Machine-learning estimates for real and hypothetical materials (not first-principles results)

crystal  symmetry  theory  resistivity ρ at 300 K [μΩ-cm]
Ba3Zn3Si3Sn2Pt11  P6_3/mmc  ML-DFT (r2SCAN)  33.2
CaCrMnC2  I-4m2  ML-DFT (r2SCAN)  36.8
TaCuSn2  P4/mmm  ML-PBEsol with spin–orbit coupling  30.0
Cr2ZnGe  Cmcm  ML-DFT (r2SCAN)  64
ZrAg  Pm-3m  ML-DFT (r2SCAN)  25.7
Pt3CuSi4  Pm  ML-DFT (r2SCAN)  24.5
Al5SeS4  R-3m  ML-DFT (r2SCAN)  35.0
Co4Mo7Pt17  Fd-3m  ML-DFT (PBEsol)  68
MgZr2  R-3m  ML-DFT (r2SCAN)  55
VFe14Co  Pmmm  ML-DFT (r2SCAN)  16.1
ScMgPdAu  F-43m  ML-DFT (PBEsol)  12.9
Y3Pd2Zn7  R-3m  ML-DFT (r2SCAN)  35.5
LaRh3Bi2  P21/m  ML-DFT (PBEsol)  76
VMn4Co14  P-1  ML-DFT (r2SCAN)  24.8
Tm6Mg20Tl8Ag3Pd  P4/mmm  ML-DFT (r2SCAN)  26.7
Ag5Cu2Al  Cmmm  ML-DFT (r2SCAN)  5.0
Rb4Cu3Si12Ge4Au9  P2/m  ML-DFT (PBEsol)  36.7
SbTe5  P2/m  ML-PBEsol with spin–orbit coupling  33.2
Zr3Sc15In16Co8  I4/mmm  ML-DFT (r2SCAN)  64
Mg2Ge (dimagnesium germanide)  P-62c  ML-DFT (r2SCAN)  69
ScGa3  R-3m  ML-DFT (r2SCAN)  22.8
DyCu2Y2  I4/mmm  ML-DFT (r2SCAN)  48
Ta2Al6B6Os15  Immm  ML-DFT (r2SCAN)  30.6
ErZn2Au  Fm-3m  ML-DFT (r2SCAN)  21.7
CuIn2Ga2O7  P63/mmc  ML-DFT (r2SCAN)  43.6
TaNbN  P4/nmm  ML-DFT (PBEsol)  17.0
Ba7Ca8LaPd7Rh  Cmmm  ML-PBEsol with spin–orbit coupling  60
La2Sc2CBi2  I4/mmm  ML-DFT (r2SCAN)  80
LaRhGe2  Cmcm  ML-DFT (r2SCAN)  33.9
Mg3MnZn3GaRh5  R-3m  ML-DFT (r2SCAN)  14.1
TaZr2B4  Immm  ML-DFT (r2SCAN)  11.8
SmRhGe  Pnma  ML-DFT (r2SCAN)  68